Crystal	Space group	System	Method	Remark	Result
monolayer MoSSe (S side down) on Rh(111)	-	-	ML-r2SCAN+rVV10	-	Wad (unrelaxed) 1.65 J m-2
thallium bismuth telluride (011̄2) surface	R3̄m, No. 166	from the bulk band edges	ML-HSE06	-	ionization potential 4.85 eV
Sr2CoCu4SiSeO12	P1	-	ML-r2SCAN+U	without LO-TO splitting	top zone-centre optical mode 884 cm-1
Zr₂Ni/diamond(110) stack	-	-	ML-r2SCAN with HSE06 band edges	this method failed a lab check	electron injection barrier 4.36 eV
CaSnS2	P21/c	at 300 K	ML-r2SCAN+rVV10	-	κ_lat without phonon-isotope scattering 2.51 W/m-K
TiTa₂Mn₃	P4/mmm, No. 123	-	ML-r2SCAN	-	bare plasma frequency ωpl 4.77 eV
CsRbGeO2Se	C2/m	-	ML-r2SCAN+rVV10	-	B0 22.6 GPa
Au3Bi2Sb	Cmcm	Bi migration by the vacancy mechanism, path: the easiest	ML-r2SCAN+rVV10 on a learned potential's paths	-	diffusion energy barrier 0.89 eV
amorphous La58Ca39Ga3 oxide	-	-	ML-r2SCAN with HSE06's shift	a learned potential made the glass; this method failed a lab check	predicted optical gap E_opt from Tauc extrapolation 4.67 eV
Rb₆Mn₂Cd₄Ni₃Cl₂₄	C2/m, No. 12	-	ML-r2SCAN and r2SCAN+rVV10	-	electronic contribution to the dielectric constant 3.12
a-Si₀.₇₆Y₀.₂₄O₀.₉₉₉N₀.₅₈₇	-	-	ML-r2SCAN	a learned potential made the glass	formation energy E_f -2.36 eV atom⁻¹
Cu₅Sn₄Pd₁₅	Cmmm, No. 65	-	ML-r2SCAN+rVV10	-	predicted band gap 0.00 eV